| formula | symmetry | system | method | remark | transition level above valence band (+1/0) [eV] |
|---|---|---|---|---|---|
| AlN | P4₂/mnm | substitutional S impurity at the N site | ML-DFT-HSE06 | further charges may be stable | 4.98 |
| In₂Cu₂Te₃S | C2 | substitutional Sn impurity at the In site | ML-DD-RSH-CAM | further charges may be stable | 0.95 |